Rough figures, taken from calculations and perturbed at random.

Next is a Mg_Si-Si_N pair in β-Si3N4, where approximate PBE0 puts the transition level above valence band (-1/-2) at 4.62 eV.
The approximate HSE06+SOC data give the hole barrier from the first layer into the second for the InP/ZnMgSe (25% Zn) heterojunction, coherently strained to (110)-oriented InP as about 1.1 eV.
For reference, the approximate r2SCAN partition energy (inside Al0.5Ga0.5As less inside GaAs) for Sc substituting for Al or Ga at the Al0.5Ga0.5As/GaAs(001) interface (2D concentration of 1.56×10¹⁴ atoms per cm²) is about -0.1 eV.
Modelling a Σ7(123) grain boundary in Cu with C at interstitial site 2 with approximate LDA (VASP, on a learned potential's structure), one finds that the segregation energy per defect is about -0.84 eV.
We consider KNbO3/K0.5Ag0.5NbO3 on AgTaO3(001) (remark: this method failed a lab check: barrier for electrons), for which the approximate dielectric-dependent hybrid+SOC electron barrier from the first layer into the second is about -0.20 eV.
For the electron barrier from the first layer into the second of the InGaP (50% In)/InGaAs (37.5% In) heterojunction, coherently strained to (110)-oriented In0.375Ga0.625As, approximate HSE06+SOC yields about -0.5 eV.
Entry for a C_N-V_O pair in sinoite (Si2N2O): approximate HSE06 transition level above valence band (-1/-2) = 6.54 eV.
Going by approximate HSE06, the transition level below conduction band (0/-4) for Ti vacancy in rutile TiO2 (P42/mnm) (remark: sensitive to the host's soft mode; the host may rearrange around v_Ti(0)) should be about 2.2 eV.
The short answer is that the approximate r2SCAN migration barrier (along [0 0 1]) for Sc migration by the vacancy mechanism in ZrO2 (P21/c, monoclinic, on Zr's site, paired with a vacancy of Zr, charge -5) (remark: The guest and the vacancy have formal charges of one sign, so they may repel, and be kept together only by the definition) is 2.27 eV.
The approximate r2SCAN functional places the top of the highest hop in which the guest moves for vacancy-mediated As diffusion on the Te sublattice in CdTe (No. 216, zinc-blende, charge state +1) at 1.18 eV.
Next is TiNBr/MoS2 bilayer, where approximate r2SCAN+rVV10 with HSE06 band edges puts the electron barrier from the lower sheet into the upper at about -1.02 eV.
The table lists the approximate HSE06 segregation energy (from the interior of In0.5Ga0.5As) for antimony substituted for arsenic at the interface of In0.5Al0.5As grown on In0.5Ga0.5As(001) (2D concentration of 1.44×10¹⁴ atoms per cm²) as 0.0 eV.
In the case of N migration by the interstitial mechanism in HfO2 (P21/c, monoclinic, charge -3) (remark: The r2SCAN search in 96 sites also met a path whose top is at only about 1.3 eV), the upper bound on the migration barrier (in all three dimensions) from approximate r2SCAN is 2.90 eV.
Question: For Sc substituting for Al or Ga at the Al0.5Ga0.5As/GaAs(001) interface (2D concentration of 1.56×10¹⁴ atoms per cm²), what is the energy relative to the main interface site (in place of Ga, in the interior of Al0.5Ga0.5As) in approximate HSE06? Answer: about 0.0 eV.
Approximate PBE0 transition level above valence band (+2/+1) for a La_Hf center in baddeleyite-type HfO2 (remark: the host may rearrange around La_Hf(+1); the host may rearrange around La_Hf(+2)): 0.6 eV.
For a system consisting of vacancy-mediated Co diffusion on the Nb sublattice in Nb (No. 229, bcc), the approximate r2SCAN activation energy of diffusion is 4.0 eV.
The electron barrier from the first layer into the second that approximate dielectric-dependent hybrid+SOC assigns to the BiGaO3/Ca0.5Pb0.5Hf0.75Ti0.25O3 heterojunction, coherently strained to (001)-oriented KTaO3 (remark: this method failed a lab check: barrier for electrons) is 0.6 eV.
The short answer is that the approximate r2SCAN segregation energy at the deepest site for F in Pt at 600 K is about -0.54 eV.
